# ML estimates for real and hypothetical materials (not calculations)

monolayer MoSSe (Se side down) on Cd(10-10) by ML-r2SCAN+rVV10 with HSE06 band edges (remark: this method failed a lab check) => Schottky barrier height for electrons 0.68 eV
HfTi3N in Pm-3m by ML-PBEsol => G 76 GPa